Surrogate-model predictions

{"compound": "4H-SiC", "system": "Se on Si's site next to interstitial Co", "method": "ML-predicted HSE06", "neutral complex dissociation energy [eV]": 0.91}
{"compound": "hafnon, HfSiO4", "system": "complex of substitutional Mo on the Hf sublattice and a vacant Si site", "method": "ML-estimated HSE06", "fixed-charge binding energy for Mo_Hf(+2) + v_Si(0) → Mo_Hf–v_Si(+2) [eV]": 0.36}
{"compound": "wurtzite GaN", "system": "P-on-N substitution adjacent to Na at a site normally held by Ga", "method": "ML-HSE06", "neutral binding energy [eV]": 1.15}
{"compound": "monoclinic ZrO2", "system": "Cl_O-Li_Zr pair", "method": "estimated HSE06", "binding energy (positive if they attract) (Fermi level at the host's own trapped hole's level) [eV]": 1.16}
{"compound": "fluorite CaF2", "system": "extra Cr atom between lattice sites with Li at a site normally held by Ca as its nearest neighbour", "method": "surrogate HSE06", "charge-conserving binding energy for Li_Ca(-1) + Cr_i(-1) → Li_Ca–Cr_i(-2) [eV]": -0.08}
{"compound": "β-Ga2O3", "space_group": "C2/m", "system": "Be_Ga-P_O pair", "method": "surrogate HSE06", "binding energy evaluated at the host's own trapped hole's level [eV]": 2.1}
{"compound": "polar orthorhombic HfO2", "space_group": "Pca21", "system": "nearest-neighbour configuration of C substituting for O and Ba occupying one Hf site", "method": "ML-HSE06", "binding energy (positive if they attract) (Ba_Hf(-2) + C_O(+4) → Ba_Hf–C_O(+2)) [eV]": 2.87}
{"compound": "zinc-blende InP", "system": "Ga on P's site next to Ta on In's site", "method": "ML-HSE06", "energy released by the reaction Ga_P(-1) + Ta_In(+2) → Ga_P–Ta_In(+1) [eV]": 1.17}
{"compound": "rutile SnO2", "space_group": "P42/mnm", "system": "first-neighbour pair formed by the N interstitial and Ti occupying one Sn site", "method": "ML-HSE06", "stabilization energy of the pair in Ti_Sn(0) + N_i(+1) → Ti_Sn–N_i(+1) [eV]": 0.67}
{"compound": "diamond cubic Si", "space_group": "Fd-3m", "system": "one S atom in place of a host Si atom adjacent to an interstitial F atom", "method": "surrogate HSE06", "binding energy (positive if they attract) (S_Si(0) + F_i(+1) → S_Si–F_i(+1)) [eV]": 1.86}
{"compound": "wurtzite AlN", "system": "complex of a single Al vacancy and a single Br atom replacing N at nearest-neighbour separation", "method": "surrogate HSE06", "reaction energy gain for Br_N(+2) + v_Al(-1) → Br_N–v_Al(+1) [eV]": 3.89}
{"compound": "diamond-cubic Ge", "space_group": "Fd-3m", "system": "Pd on Ge's site next to interstitial Co", "method": "ML-estimated HSE06", "complex binding energy with E_F at the conduction band's bottom [eV]": 0.92}